Interstitial Te in CuSbTe2 (Pnma) (in the growth that favours it most) was studied in ML-r2SCAN+rVV10 with HSE06 band edges (remark: further charges may be stable), where its formation energy E$_{f}$ of the defect with charge 0 for a Fermi level at the top of the valence band equals 1.9 eV. Dysprosium on the lead site in monoclinic Pb$_{2}$(SO$_{4}$)F$_{2}$ (C2/c, No. 15) (in the growth that favours it most) was studied in ML-r2SCAN with HSE06 band edges (remark: further charges may be stable), where its formation energy E$_{f}$ of the defect with charge 0 for a Fermi level at the top of the valence band equals 2.4 eV. Within ML-r2SCAN with HSE06 band edges, a tellurium-on-silicon antisite in tetragonal La$_{4}$Si$_{2}$O$_{7}$Te$_{3}$ (I4$_{1}$/amd, No. 141) (in the growth that favours it most) (remark: further charges may be stable) is found to have a formation energy E$_{f}$ of the defect with charge 0 for a Fermi level at the top of the valence band of 4.9 eV. Germanium on the arsenic site in cubic iridium titanium arsenide (IrTiAs) (F-43m, No. 216) (in the growth that favours it most) was studied in ML-r2SCAN with HSE06 band edges (remark: further charges may be stable), where its formation energy E$_{f}$ of the defect with charge 0 for a Fermi level at the top of the valence band equals 0.5 eV. Se on P's site in Li3P7 (P212121) (in the growth that favours it most) was studied in ML-r2SCAN with HSE06 band edges (remark: further charges may be stable), where its formation energy E$_{f}$ of the defect with charge 0 for a Fermi level at the top of the valence band equals 2.3 eV. Within ML-r2SCAN+rVV10 with HSE06 band edges, a tellurium-on-zinc antisite in orthorhombic ordered ZnTe$_{0.8}$Se$_{0.2}$ (Imm2, No. 44) (in the growth that favours it most) (remark: further charges may be stable) is found to have a formation energy E$_{f}$ of the defect with charge 0 for a Fermi level at the top of the valence band of 1.8 eV. Within ML-r2SCAN+rVV10 with HSE06 band edges, the germanium vacancy in monoclinic Ge$_{2}$SeO (P2$_{1}$/m, No. 11) (in the growth that favours it most) (remark: further charges may be stable) is found to have a formation energy E$_{f}$ of the defect with charge 0 for a Fermi level at the top of the valence band of 1.8 eV. A platinum-on-manganese antisite in orthorhombic manganese platinum selenide (Mn$_{2}$Pt$_{3}$Se$_{8}$) (Pbam, No. 55) (in the growth that favours it most) was studied in ML-r2SCAN with HSE06 band edges (remark: further charges may be stable), where its formation energy E$_{f}$ of the defect with charge 0 for a Fermi level at the top of the valence band equals 0.6 eV.